Machine-learning estimates, not calculations

Task: estimate the ML-r2SCAN+rVV10 result for the orthorhombic IrGe(001)/monoclinic Pd7Se2(001) interface.
Answer: interfacial work of separation 2.84 J/m^2